Output of a DFT surrogate:

* CaAg₂GeS₄ (I-42m, tetragonal): ML-r²SCAN shifted to the HSE06 gap optical birefringence at 589 nm 0.092
* Sr2SbF (I-42d): ML-r²SCAN shifted to the HSE06 gap optical birefringence at 589 nm 0.28
* Tl₂ThBi₂Te₆ (C2/m, monoclinic): ML-r²SCAN+rVV10 shifted to the HSE06 gap optical birefringence at 589 nm 0.67
* YHI₂ (P6₃/mmc, hexagonal): ML-r²SCAN+rVV10 shifted to the HSE06 gap optical birefringence at 589 nm 0.049
* Cs₂VF₆ (Immm, orthorhombic): ML-r²SCAN+U shifted to the HSE06 gap optical birefringence at 589 nm 0.0139
* PbMg₂O₄ (Pbam, orthorhombic): ML-r²SCAN shifted to the HSE06 gap optical birefringence at 589 nm 0.083
* K₄Ba₅Tl₆Zn₂Cd₃F₄₀ (P2, monoclinic): ML-r²SCAN shifted to the HSE06 gap optical birefringence at 589 nm 0.0220
* SrAc₂TaTiF₁₃ (C2, monoclinic): ML-r²SCAN+U shifted to the HSE06 gap optical birefringence at 589 nm 0.033
* C₂₄H₃₀Cd₂F₂O₁₀ (Fdd2, orthorhombic): ML-r²SCAN+rVV10 shifted to the HSE06 gap optical birefringence at 589 nm 0.125
* CdMnS₂ (P4₂, tetragonal): ML-r²SCAN shifted to the HSE06 gap optical birefringence at 589 nm 0.0215
* AgMnP2O6 (P2/c): ML-r²SCAN+rVV10 shifted to the HSE06 gap optical birefringence at 589 nm 0.030
* Cs₂SrBiS₄ (P1, triclinic): ML-r²SCAN+rVV10 shifted to the HSE06 gap optical birefringence at 589 nm 0.42
* zinc hexafluoroantimonate (ZnSb₂F₁₂) (P1, triclinic): ML-r²SCAN+rVV10 shifted to the HSE06 gap optical birefringence at 589 nm 0.0086
* Na₅Nb₄Si₄O₁₆F (I-4, tetragonal): ML-r²SCAN shifted to the HSE06 gap optical birefringence at 589 nm 0.27
* Fe2NiTeO6 (P-1): ML-r²SCAN+U shifted to the HSE06 gap optical birefringence at 589 nm 0.153
* Ba3Eu2ZnSn2Bi2 (R3): ML-r²SCAN+rVV10 shifted to the HSE06 gap optical birefringence at 589 nm 0.43
* LiScSi2O6 (C2/c): ML-r²SCAN+rVV10 shifted to the HSE06 gap optical birefringence at 589 nm 0.027
* CsBeP (C2/m, monoclinic): ML-r²SCAN+rVV10 shifted to the HSE06 gap optical birefringence at 589 nm 0.47
* RbCoC4O4 (C2/c): ML-r²SCAN shifted to the HSE06 gap optical birefringence at 589 nm 0.069
* Sb4Te3O3 (Cm): ML-r²SCAN+rVV10 shifted to the HSE06 gap optical birefringence at 589 nm 1.20
* Na₃Sc₃(BO₃)₄ (P6₃mc, hexagonal): ML-r²SCAN shifted to the HSE06 gap optical birefringence at 589 nm 0.0248
* MoFe₂Si₆ (C222, orthorhombic): ML-r²SCAN shifted to the HSE06 gap optical birefringence at 589 nm 0.65
* NaK₄ReO₆ (C2/m, monoclinic): ML-r²SCAN shifted to the HSE06 gap optical birefringence at 589 nm 0.028
* PH₄YbBr₃ (R3, rhombohedral): ML-r²SCAN shifted to the HSE06 gap optical birefringence at 589 nm 0.032
* Be₁₀H₁₀Br₂CdO₂ (Pnnm, orthorhombic): ML-r²SCAN+rVV10 shifted to the HSE06 gap optical birefringence at 589 nm 0.096
* gallium sesquisulfide (Ga₂S₃) (P2₁/c, monoclinic): ML-r²SCAN+rVV10 shifted to the HSE06 gap optical birefringence at 589 nm 0.099
* AgMgCl₄ (P2₁/c, monoclinic): ML-r²SCAN+rVV10 shifted to the HSE06 gap optical birefringence at 589 nm 0.92
* C₂₂H₂₆Hg₂I₈O₁₈ (P-1, triclinic): ML-r²SCAN+rVV10 shifted to the HSE06 gap optical birefringence at 589 nm 0.41
* RbTlIn₂F₈ (I-4, tetragonal): ML-r²SCAN shifted to the HSE06 gap optical birefringence at 589 nm 0.0111
* Na₂LaBS₄ (I-4, tetragonal): ML-r²SCAN shifted to the HSE06 gap optical birefringence at 589 nm 0.050
* Cs₂NaNbTe₄ (Fddd, orthorhombic): an ML model of an independent-particle absorption spectrum (r²SCAN+rVV10, shifted to HSE06's gap) optical birefringence at 589 nm 0.193
* RbCd₃SiSnAs₅ (Cc, monoclinic): ML-r²SCAN shifted to the HSE06 gap optical birefringence at 589 nm 0.30